ML-r2SCAN with HSE06 band edges gives Sn on In's site in Sr2In2O5 [C2/m] (in the growth that favours it most) (remark: further charges may be stable) a defect formation enthalpy with the Fermi energy at midgap of -0.65 eV.
ML-r2SCAN+rVV10 with HSE06 band edges predicts that S vacancy in AgInTeS [Cc] (in the growth that favours it most) (remark: further charges may be stable) has a defect formation enthalpy with the Fermi energy at midgap of 1.29 eV.
ML-r2SCAN with HSE06 band edges predicts that the point defect Nb_W in double perovskite calcium magnesium tungstate (at the allowed chemical potentials that minimize its formation energy) (remark: further charges may be stable) has a defect formation enthalpy with the Fermi energy at midgap of 0.60 eV.
ML-r2SCAN+rVV10 with HSE06 band edges predicts that the point defect Sc_Cd in orthorhombic HgCd2Se2S [Cmc21] (at the allowed chemical potentials that minimize its formation energy) (remark: further charges may be stable) has a defect formation enthalpy with the Fermi energy at midgap of 0.35 eV.
ML-r2SCAN with HSE06 band edges predicts that the point defect Hf_Ti in monoclinic hafnium titanate (HfTiO4) [P2/c] (at the allowed chemical potentials that minimize its formation energy) (remark: further charges may be stable) has a defect formation enthalpy with the Fermi energy at midgap of 0.29 eV.
ML-r2SCAN with HSE06 band edges gives Na on Cu's site in Na3CuSe2 [R-3c] (in the growth that favours it most) (remark: further charges may be stable) a defect formation enthalpy with the Fermi energy at midgap of 0.67 eV.
ML-r2SCAN+rVV10 with HSE06 band edges predicts that the point defect V_Cs in orthorhombic Cs5Li5S3O2 [Pna21] (at the allowed chemical potentials that minimize its formation energy) (remark: further charges may be stable) has a defect formation enthalpy with the Fermi energy at midgap of 0.12 eV.
an ML model of the study of a defect (r2SCAN+rVV10, against HSE06's band edges, with one trapped carrier's self-interaction removed) predicts that the point defect N_Te in cubic Zn4Te3Se [P-43m] (remark: further charges may be stable) has a ΔEf of the defect at midgap under optimal growth conditions for its formation of 1.50 eV.
ML-r2SCAN with HSE06 band edges gives the point defect Rb_Te in monoclinic RbTe2O6 [C2/m] (at the allowed chemical potentials that minimize its formation energy) (remark: further charges may be stable) a defect formation enthalpy with the Fermi energy at midgap of 4.60 eV.
an ML model of the study of a defect (r2SCAN, against HSE06's band edges) predicts that the point defect B_Ge in trigonal germanium(IV) nitride (Ge3N4) [P31c] (remark: further charges may be stable) has a ΔEf of the defect at midgap under optimal growth conditions for its formation of 1.67 eV.
ML-r2SCAN+rVV10 with HSE06 band edges gives interstitial Ga in InGa4Sb5 [Imm2] (in the growth that favours it most) (remark: further charges may be stable) a defect formation enthalpy with the Fermi energy at midgap of 1.75 eV.
an ML model of the study of a defect (r2SCAN, against HSE06's band edges, with one trapped carrier's self-interaction removed) predicts that the point defect F_O in orthorhombic CaAu2HfO4 [Pbcn] (remark: further charges may be stable) has a ΔEf of the defect at midgap under optimal growth conditions for its formation of 2.05 eV.
an ML model of the study of a defect (r2SCAN, against HSE06's band edges) gives interstitial S in Ba2MgS3 [C2/c] (remark: further charges may be stable) a ΔEf of the defect at midgap under optimal growth conditions for its formation of 0.84 eV.
ML-r2SCAN with HSE06 band edges gives Ca vacancy in SrCaZnN2 [Cmc21] (in the growth that favours it most) (remark: further charges may be stable) a defect formation enthalpy with the Fermi energy at midgap of 3.44 eV.
an ML model of the study of a defect (r2SCAN, against HSE06's band edges, with one trapped carrier's self-interaction removed) predicts that the point defect Sb_Te in tetragonal tellurium(IV) oxide (TeO2) [P41212] (remark: further charges may be stable) has a ΔEf of the defect at midgap under optimal growth conditions for its formation of 0.44 eV.
an ML model of the study of a defect (r2SCAN, against HSE06's band edges) predicts that the point defect H_i in tetragonal Si2BAs [I-42d] (remark: further charges may be stable) has a ΔEf of the defect at midgap under optimal growth conditions for its formation of 1.72 eV.
ML-r2SCAN with HSE06 band edges gives S vacancy in Cd2OS [I-42d] (in the growth that favours it most) (remark: further charges may be stable) a defect formation enthalpy with the Fermi energy at midgap of -0.59 eV.
ML-r2SCAN with HSE06 band edges predicts that samarium at the scandium position in ScIn3C3 [No. 194] (under the most favorable growth conditions for the defect) (remark: further charges may be stable) has a defect formation enthalpy with the Fermi energy at midgap of -0.07 eV.
ML-r2SCAN with HSE06 band edges predicts that the point defect Al_i in orthorhombic boric oxide (B2O3) [Cmc21] (at the allowed chemical potentials that minimize its formation energy) (remark: further charges may be stable) has a defect formation enthalpy with the Fermi energy at midgap of 5.90 eV.
ML-r2SCAN with HSE06 band edges predicts that N on O's site in Ba2Si3O8 [P21] (in the growth that favours it most) (remark: further charges may be stable) has a defect formation enthalpy with the Fermi energy at midgap of 1.51 eV.
an ML model of the study of a defect (r2SCAN, against HSE06's band edges) gives the point defect F_O in hexagonal BaGeSi3O9 [P-6c2] (remark: further charges may be stable) a ΔEf of the defect at midgap under optimal growth conditions for its formation of 1.01 eV.
an ML model of the study of a defect (r2SCAN, against HSE06's band edges) predicts that interstitial S in Al7BN8 [Cm] (remark: further charges may be stable) has a ΔEf of the defect at midgap under optimal growth conditions for its formation of 4.34 eV.
ML-r2SCAN with HSE06 band edges predicts that the point defect S_i in orthorhombic KScP2S6 [Fdd2] (at the allowed chemical potentials that minimize its formation energy) (remark: further charges may be stable) has a defect formation enthalpy with the Fermi energy at midgap of 0.75 eV.
ML-r2SCAN with HSE06 band edges gives the point defect Ti_Nb in 1:2 ordered perovskite barium magnesium niobium oxide (at the allowed chemical potentials that minimize its formation energy) (remark: further charges may be stable) a defect formation enthalpy with the Fermi energy at midgap of -0.66 eV.